Calculated results with some random noise added

With approximate HSE06, we obtain for the (V_In + Ga_In) complex in bixbyite indium oxide in Ia-3, cubic an Eb (energy cost of separating the pair) for Ga_In⁰ + V_In⁰ ⇌ (Ga_In–V_In)⁰ of 0.22 eV.
Calculations on the (Ti_Hf + F_O) complex in hafnium oxide in Pca21, orthorhombic with approximate HSE06 yield an Eb (energy cost of separating the pair) for Fermi energy at the conduction band edge of -0.2 eV.
Calculations on Si on Zn's site next to interstitial H in wurtzite ZnO in P63mc with approximate HSE06 yield an Eb (energy cost of separating the pair) for neutral defects of 0.34 eV.
Calculations on the (H_i + As_N) complex in alpha-gallium nitride with approximate HSE06 yield an Eb (energy cost of separating the pair) for neutral defects of 0.17 eV.
With approximate HSE06, we obtain for the (H_i + V_S) complex in cubic zinc sulfide an Eb (energy cost of separating the pair) for V_S⁰ + H_i⁺¹ ⇌ (V_S–H_i)⁺¹ of 1.66 eV.
With approximate HSE06, we obtain for the (Zr_Si + N_O) complex in low quartz (silica) an Eb (energy cost of separating the pair) for N_O⁰ + Zr_Si⁰ ⇌ (N_O–Zr_Si)⁰ of -0.02 eV.
With approximate HSE06, we obtain for Si on Al's site next to Te on As's site in zinc-blende AlAs in F-43m a charge-state transition level (+2/0) referenced to the VBM of 1.16 eV.
Calculations on interstitial O next to interstitial O in beta-Si3N4 in P63/m with approximate HSE06 (remark: O_i–O_i can rearrange into a lower defect; the host may rearrange around O_i(-2)) yield an Eb (energy cost of separating the pair) for O_i⁻² + O_i⁰ ⇌ (O_i–O_i)⁻² of 1.66 eV.